Properties predicted by machine learning for real and hypothetical materials (not first-principles results):

[ML-DFT-r2SCAN] Pd3S8 (space group R-3), neutral S monovacancy, S-rich: defect formation enthalpy ΔHf = 0.42 eV